Estimates from a network trained on simulations for known or invented materials (not simulated directly).

ML-r2SCAN+rVV10 shifted to the HSE06 gap predicts that P8H8ClN3O5Ru (P-1) has a long-wavelength limit of the optical refractive index n_∞ of 1.96.

ML-r2SCAN shifted to the HSE06 gap predicts that In4SnS4 (Cm, No. 8) has a long-wavelength limit of the optical refractive index n_∞ of 3.10.